Machine-learning estimates, not calculations

Crystal, Symmetry, System, Method, Result
theta-Al2O3, -, nearest-neighbour configuration of the C_O substitutional defect and S occupying one O site, estimated HSE06, binding energy of the complex formed via C_O(+4) + S_O(+1) → C_O–S_O(+5) 0.18 eV
HfZrO4, Pc, "C on Zr's site next to In on Hf's site, an ordered alloy", ML-predicted HSE06, "binding energy, neutral complex from neutral partners 0.91 eV"
c-BN, -, K_B-Si_B pair, ML-predicted HSE06, association energy for K_B(-1) + Si_B(+1) → K_B–Si_B(0) 1.08 eV
InGaZnO4, P2/m, "Mn at a site normally held by In paired with one Li atom in place of a host In atom at nearest-neighbour distance, an ordered alloy", ML-predicted HSE06, binding energy of the pair in charge state +1 0.66 eV
silicon, -, nearest-neighbour configuration of the Mn_i defect and N on the Si sublattice, surrogate HSE06, binding energy (attraction positive) for N_Si(0) + Mn_i(+1) → N_Si–Mn_i(+1) 1.86 eV
zincite (zinc monoxide), -, defect pair of substitutional copper on the zinc site and a vanadium interstitial, ML-HSE, "binding energy (Cu_Zn× + vanadiumᵢ••• → (Cu_Zn–vanadiumᵢ)•••, positive = bound) 0.46 eV"
monoclinic HfO2, -, first-neighbour pair formed by the Y-on-Hf substitution and a vacant Hf site, ML-estimated HSE06, stabilization energy of the pair in Y_Hf(-1) + v_Hf(-4) → Y_Hf–v_Hf(-5) -0.62 eV
2H-AlN, -, As on N's site next to As on N's site, ML-HSE06, binding energy (attraction positive) for As_N(+1) + As_N(+2) → As_N–As_N(+3) 0.98 eV
2H-WS2, P63/mmc, nearest-neighbour pair of Mg substituting for W and Y on the W sublattice, ML-HSE06, E_B (neutral) 1.43 eV
zinc-blende SiGe, F-43m, "Se atom occupying a Si site paired with an extra, interstitial K atom, an ordered alloy", estimated HSE06, binding energy of the pair in charge state +1 0.4 eV
rutile GeO2, -, single Ta atom replacing Ge directly beside a single Sb atom replacing Ge, surrogate HSE06, binding energy when E_F lies at the valence band's top -0.31 eV
rutile SnO2, -, nearest-neighbour configuration of Cl on the O sublattice and the N_O substitutional defect, estimated HSE06, pair binding energy at total charge +5 -1.15 eV